# A fitted model's guesses for known or invented materials (not first-principles results)

Compound, Symmetry, Functional, Hole mass [m_e]
Be₃SiPS₂Cl₃, P2₁/m, ML-r2SCAN+rVV10, 1.1
CaY₂PdO₆, P2₁/c, ML-DFT-r2SCAN, 2.8
Fe₂Si₂HgSeS₈, Ama2, ML-r2SCAN+rVV10, 5
ordered Rb₀.₂₅Na₀.₇₅H₂S₃, P1, ML-r2SCAN+rVV10, 6